Ga8Hg2Te7O (P-1), at 300 K by ML-r2SCAN+rVV10 → isotope-pure lattice thermal conductivity (LTC) 1.14 W m⁻¹ K⁻¹
a-Y0.52Al0.48O1.5 by ML-r²SCAN (remark: a learned potential made the glass) → static dielectric constant ε0 13.8